Calculated results with some random noise added

Crystal & Case & Theory & Remark & Defect-pair binding energy for Mg_Zn(0) + v_In(0) → Mg_Zn–v_In(0) [eV] \\
\hline
crystalline InGaZnO4, with Ga and Zn ordered in rows & Mg on Zn's site next to a vacancy of In & approximate HSE06 & the host may rearrange around Mg_Zn–v_In(0); Mg_Zn–v_In can rearrange into a lower defect; the host may rearrange around v_In(0) & 0.35 \\